All results below come from a machine-learned surrogate that estimates what the named method would give; none is a calculation or measurement. Some random noise has been added.

The ML-estimated HSE06 result for the binding energy (positive if they attract) (between neutral defects) of a magnesium dopant on a beryllium site neighboring a scandium dopant on a beryllium site in wurtzite BeO (No. 186) is 0.95 eV.
For a system consisting of the Cl_O–Si_O center in hexagonal lanthana (P-3m1), the ML-estimated HSE06 E_bind for neutral pair from neutral constituents (energy cost of separating the pair) is about 1.5 eV.
Entry for a pair made of an Au atom occupying an Al lattice site and interstitial Au in B3 AlAs: ML-estimated HSE06 binding energy Eb (neutral defects, > 0 is attractive) = 1.34 eV.
Within ML-estimated HSE06, the E$_{bind}$ (energy cost of separating the pair) for neutral pair from neutral constituents for C on F's site next to interstitial F in CaF2 (Fm-3m) comes to about 3.1 eV.
ML-estimated HSE06 puts the pair binding energy (neutral pair from neutral constituents, positive if bound) for the $\mathrm{Sc_{i}}$–$\mathrm{S_{i}}$ complex in cubic CaF$_{2}$ at 6.2 eV.
ML-estimated HSE06 predicts the binding energy Eb (neutral pair from neutral constituents, energy cost of separating the pair) for a substitutional Ge impurity at the Hf site neighboring a substitutional Pt impurity at the Hf site in monoclinic HfZrO4 (HZO) (Pc, an ordered alloy) to be 0.65 eV.
